Predictions of a model fitted to DFT for possibly hypothetical materials (not simulated directly)

When a (112̄2)-oriented surface of hexagonal La-Ag-Sn compound LaAgSn (P6̄2m) is calculated with ML-r2SCAN, the adsorption energy of Cl by r2SCAN is -2.78 eV.
When Fr2LiCrCoF10 (P-1) is calculated with ML-r2SCAN+U (remark: without LO-TO splitting), the top optical phonon is 648 cm⁻¹.
We ran ML-r2SCAN+rVV10 on I4/m Hf5Te4(110) on Fm-3m CrN(100) (remark: this method failed a lab check) and found that its work of separation is 1.35 J/m².
When Al3Ni on amorphous HfSiO4 is calculated with ML-r2SCAN (remark: a learned potential made the glass; this method failed a lab check), the effective work function is 3.93 eV.
We ran ML-r2SCAN on monoclinic K-Nb-Ca compound K₆Nb₁₂Ca₁₇ (P2/m) and found that its energy of formation is 0.13 eV per atom.
We ran ML-HSE06 on rhombohedral barium hafnium niobium oxide (Ba₆HfNb₄O₁₈) (R3̄m) and found that its electronic permittivity is 4.30.
When a (100)-oriented surface of monoclinic calcium copper oxide (Ca₃Cu₂O₅) (P2₁/m) (from the bulk band edges) is calculated with ML-r2SCAN, the ionization potential is 3.46 eV.
When tetragonal K₂NaVOF₅ (I4mm) is calculated with ML-HSE06, the estimated band gap is 4.12 eV.
We ran ML-HSE06 on triclinic Cd₂TeCl₂ (P1̄) and found that its estimated band gap is 2.47 eV.
We ran ML-r2SCAN on Sr₀.₅₂Al₀.₃₄Si₀.₁₄Ox glass (remark: a learned potential made the glass) and found that its formation energy is -3.18 eV/atom.
We ran ML-HSE06 + SOC on the CdSTe (Te fraction 0.6875)/CdSTe (Te fraction 0.0625) interface (substrate: InP(001)) (remark: this method failed a lab check) and found that its electron barrier from the first layer into the second is -0.28 eV.
When a (100)-oriented surface of tetragonal Cu-Mg-Pd compound CuMg₈Pd₄ (I4/mmm) is calculated with ML-r2SCAN, the surface energy is 1.09 J/m².
We ran ML-HSE06 on rhombohedral Mn₂HfSiO₆ (R3m) and found that its electronic permittivity is 3.84.
We ran ML-r2SCAN on Ca5Ga2Si (I4/mcm) and found that its energy of formation is -0.44 eV per atom.
We ran ML-r2SCAN+rVV10 on KLa3AlTl2F15 (Pm) and found that its mean lattice thermal conductivity with one isotope of each element at 300 K by the Boltzmann equation in r2SCAN is 0.83 W/(m K).
We ran ML-r2SCAN on Si2H6Se (P43212) (at 300 K) and found that its isotopically pure lattice thermal conductivity is 1.74 W/(m K).